{"compound": "PtIr2", "space_group": "Immm", "method": "ML-r²SCAN", "E [GPa]": 442}
{"compound": "Sc3Hf2Si4", "space_group": "P41212", "method": "ML-r²SCAN", "E [GPa]": 188}